Approximate values from a learned model for known or invented materials (not first-principles results).

ML-r2SCAN with HSE06 band edges run on Zn₃CuO₄ (Pmn2₁, No. 31), interstitial Zn (Znᵢ) (remark: further charges may be stable) finished: ε(0/1+) − Ev = 2.16 eV